Surrogate-model predictions

Calculations on copper zinc germanium selenide (001) [I-42m] with a ZrPtGe (100) [Pnma] overlayer with surrogate r2SCAN+rVV10 (remark: this method failed a lab check: work of separation) yield a work of separation of 2.67 J/m².
Calculations on the lead (111)/potassium bromide (110) interface with surrogate r2SCAN+rVV10 (remark: this method failed a lab check: a work of adhesion's change between two substrates) yield a work of separation of 0.3 J/m².
Calculations on neodymium monotelluride (100) [Fm-3m] with a Nb<sub>3</sub>B<sub>2</sub> (100) [P4/mbm] overlayer with surrogate r2SCAN+rVV10 yield a work of separation of 2.27 J/m².
Calculations on P63/mmc Ti2AlN(0001) on F-43m SiC(111)B with surrogate r2SCAN+rVV10 (remark: this method failed a lab check: work of separation) yield a work of separation of 6.24 J/m².
With surrogate r2SCAN+rVV10, we obtain for barium zinc fluoride (110) [Cmc2<sub>1</sub>] with a potassium hydride (100) [Fm-3m] overlayer a work of separation of 0.57 J/m².
Calculations on diplatinum silicide (101) [I4/mmm] with a molybdenum monocarbide (10-11) [P-6m2] overlayer with surrogate r2SCAN+rVV10 yield a work of separation of 3.02 J/m².
Calculations on trinickel diselenide (11-20) [R32] with a molybdenum diboride (10-11) [R-3m] overlayer with surrogate r2SCAN+rVV10 yield a work of separation of 4.13 J/m².
With surrogate r2SCAN+rVV10, we obtain for Pmn21 Te2SO7(110) on P21212 As2SO6(001) a work of separation of 0.33 J/m².
With surrogate r2SCAN+rVV10, we obtain for Im-3m Mo(100) on P4/nmm HfSiS(001) a work of separation of 2.37 J/m².
With surrogate r2SCAN+rVV10, we obtain for cadmium sulfide (100) [F-43m] with a palladium (100) [Fm-3m] overlayer (remark: this method failed a lab check: work of separation) a work of separation of 2.42 J/m².
With surrogate r2SCAN+rVV10, we obtain for Pnma SrNbO3(100) on Pm-3m NbO(110) a work of separation of 2.62 J/m².
With surrogate r2SCAN+rVV10, we obtain for ditantalum boride (211) [I4/mcm] with a Ta<sub>2</sub>Ni (110) [I4/mcm] overlayer a work of separation of 5.4 J/m².
Calculations on KSmS<sub>2</sub> (0001) [R-3m] with a zirconium diboride (0001) [P6/mmm] overlayer with surrogate r2SCAN+rVV10 (remark: this method failed a lab check: work of separation) yield a work of separation of 0.59 J/m².
Calculations on Bi<sub>2</sub>TeO<sub>6</sub> (010) [Cmce] with a potassium nickel trifluoride (100) [Pm-3m] overlayer with surrogate r2SCAN+rVV10 yield a work of separation of 1.19 J/m².
With surrogate r2SCAN+rVV10, we obtain for niobium nitride (10-10) [P-6m2] with a scandium trialuminide (111) [Pm-3m] overlayer a work of separation of 2.36 J/m².
Calculations on Ti<sub>5</sub>Se<sub>4</sub> (100) [I4/m] with a LaCd (100) [Pm-3m] overlayer with surrogate r2SCAN+rVV10 yield a work of separation of 1.33 J/m².
With surrogate r2SCAN+rVV10, we obtain for thorium diselenide (100) [Pnma] with a holmium arsenide (100) [Fm-3m] overlayer (remark: this method failed a lab check: work of separation) a work of separation of 0.58 J/m².
With surrogate r2SCAN+rVV10, we obtain for chromium (100) [Im-3m] with a ScPt<sub>3</sub> (100) [Pm-3m] overlayer a work of separation of 4.49 J/m².
Calculations on tantalum dioxide (100) [P4<sub>2</sub>/mnm] with a Sb<sub>2</sub>Te (0001) [P-3m1] overlayer with surrogate r2SCAN+rVV10 yield a work of separation of 0.26 J/m².
Calculations on P2/c GdTaO4(001) on P21 HfZrO4(102) [ferroelectric hafnia (210)] with surrogate r2SCAN+rVV10 yield a work of separation of 1.77 J/m².
Calculations on barium bismuthate (10-1) [C2/m] with a lanthanum (110) [Fm-3m] overlayer with surrogate r2SCAN+rVV10 (remark: this method failed a lab check: work of separation) yield a work of separation of 4 J/m².
Calculations on tellurium (10-10) [P3<sub>1</sub>21] with a Hf<sub>3</sub>Si<sub>2</sub> (100) [P4/mbm] overlayer with surrogate r2SCAN+rVV10 (remark: this method failed a lab check: work of separation) yield a work of separation of 2.82 J/m².
With surrogate r2SCAN+rVV10, we obtain for sodium selenide (110) [Fm-3m] with a LaRu<sub>2</sub> (111) [Fd-3m] overlayer (remark: this method failed a lab check: work of separation) a work of separation of 0.99 J/m².
Calculations on tin (101) [I4<sub>1</sub>/amd] with a ditungsten boride (211) [I4/mcm] overlayer with surrogate r2SCAN+rVV10 yield a work of separation of 2.67 J/m².